{"formula": "Pd-Al compound Pd7Al", "sg": "Fm-3m, #225", "xc": "ML-r2SCAN", "ε_2^inter(1.5 eV)": 25.7}
{"formula": "LaTbMgAl", "sg": "F-43m", "xc": "ML-r2SCAN", "lateral contraction ratio ν": 0.232}